Estimated by a model fitted to DFT

estimated r²SCAN+rVV10 run on Cmc21 Si2N2O(100) on R-3 CaPdF6(01-12) finished: work of separation = 2 J/m²
estimated r²SCAN+rVV10 run on Nb3Se4 (10-10) [P6_3/m] with a Pt2Te3 (0001) [R-3m] overlayer finished: work of separation = 0.9 J/m²
estimated r²SCAN+rVV10 run on Cmcm ZrSi(010) on R-3m Bi2Se3(0001) (remark: this method failed a lab check: work of separation) finished: work of separation = 0.4 J/m²
estimated r²SCAN+rVV10 run on P63/mmc Zn(0001) on Pnma PtSi(011) finished: work of separation = 1.6 J/m²
estimated r²SCAN+rVV10 run on P4/mmm Ba2Nb5O9(001) on Im-3m Nb(100) finished: work of separation = 2.4 J/m²
estimated r²SCAN+rVV10 run on Y6WO12 (10-11) [R-3] with a HfGe2 (010) [Cmcm] overlayer (remark: this method failed a lab check: work of separation) finished: work of separation = 1.5 J/m²
estimated r²SCAN+rVV10 run on Ni (110) [Fm-3m] with a TaSi2 (10-11) [P6_422] overlayer finished: work of separation = 4.7 J/m²
estimated r²SCAN+rVV10 run on P3121 GeO2(10-11) on Fm-3m RbBr(110) finished: work of separation = 0.6 J/m²
estimated r²SCAN+rVV10 run on Hf (0001) [P6_3/mmc] with a CuS (0001) [P6_3/mmc] overlayer finished: work of separation = 3.7 J/m²
estimated r²SCAN+rVV10 run on HfGeO4 (001) [I4_1/a] with a SiO2 (001) [P4_12_12] overlayer finished: work of separation = 2.8 J/m²
estimated r²SCAN+rVV10 run on P63/mmc WS2(0001) on P213 FeSi(110) finished: work of separation = 0.4 J/m²
estimated r²SCAN+rVV10 run on Fm-3m LuS(100) on Fm-3m ThGe(100) finished: work of separation = 1.3 J/m²
estimated r²SCAN+rVV10 run on ErNiSb (110) [F-43m] with a HfW2 (110) [Fd-3m] overlayer (remark: this method failed a lab check: work of separation) finished: work of separation = 3.3 J/m²
estimated r²SCAN+rVV10 run on RuIn3 (001) [P4_2/mnm] with a Mo2N (001) [I4_1/amd] overlayer (remark: this method failed a lab check: work of separation) finished: work of separation = 2.2 J/m²
estimated r²SCAN+rVV10 run on MgAl2C2 (0001) [P-3m1] with a ZnWO4 (110) [P2/c] overlayer finished: work of separation = 1.9 J/m²
estimated r²SCAN+rVV10 run on I4/m Nb5Se4(110) on Fm-3m Al(111) finished: work of separation = 1.1 J/m²
estimated r²SCAN+rVV10 run on Fm-3m InTe(111) on P6/mmm YB2(10-10) finished: work of separation = 2.1 J/m²
estimated r²SCAN+rVV10 run on Pt3Sn (111)/wurtzite-type BeO (10−10) interface (remark: this method failed a lab check: a work of adhesion's change between two substrates) finished: work of separation = 0.6 J/m²
estimated r²SCAN+rVV10 run on GaP (100) [F-43m] with a NbAs (001) [I4_1md] overlayer (remark: this method failed a lab check: work of separation) finished: work of separation = 3.2 J/m²
estimated r²SCAN+rVV10 run on CdZnTe2 (001) [P-4m2] [zincblende (100)] with a NdTe (100) [Fm-3m] overlayer (remark: this method failed a lab check: work of separation) finished: work of separation = 0.9 J/m²
estimated r²SCAN+rVV10 run on ZrRh3 (100) [Pm-3m] with a HoHg (100) [Pm-3m] overlayer finished: work of separation = 4.2 J/m²
estimated r²SCAN+rVV10 run on RhSi (111) [P2_13] with an Ag (111) [Fm-3m] overlayer finished: work of separation = 2.4 J/m²
estimated r²SCAN+rVV10 run on TbHg (110) [Pm-3m] with a ThN (100) [Fm-3m] overlayer finished: work of separation = 2.1 J/m²
estimated r²SCAN+rVV10 run on Nb3Sn (100) [Pm-3n] with a Ru (10-10) [P6_3/mmc] overlayer finished: work of separation = 4.9 J/m²